Estimated by a model fitted to DFT

According to ML-predicted r²SCAN+rVV10, SrO(110) (rock salt type) covered by TiAl(101) (remark: this method failed a lab check: a work of adhesion's change between two substrates) has a work of separation of 2.05 J m-2.
At the ML-predicted r²SCAN+rVV10 level, the CuAl2(110)/Ba3As2O8(0001) interface (remark: this method failed a lab check: work of separation) shows a work of separation of 0.78 J m-2.